Read every value below as a machine-learned estimate of what the stated method would give, not as a calculation or measurement. Some random noise has been added.

For Ir (111) bonded to tetragonal zirconia-structured ZrO2 (101) with 6.6 O atoms per square nanometre in between (remark: this method failed a lab check: a work of adhesion's change between two substrates), surrogate r2SCAN+rVV10 gives the work of adhesion (energy per area to part the interface into relaxed surfaces, leaving the impurity where the energy is lower) as about 1.19 J/m2.
If surrogate DFT (r2SCAN) is used for an interstitial Ta atom sitting between the YGe film and the Si (111) surface (remark: an idealized interface), the resulting segregation energy (negative when the best interface site is more stable than a site inside the semiconductor) is -1.31 eV.
Density functional theory with surrogate hybrid DFT (HSE06) puts the binding energy (positive if they attract) (between neutral defects) for interstitial B next to interstitial N in anatase TiO2 (I41/amd) at about 3.39 eV.
We consider the boron–bromine complex (B_Si–Br_C) in 4H-carborundum, for which the surrogate hybrid DFT (HSE06) pairing energy (neutral defects, > 0 is attractive) is 4.90 eV.
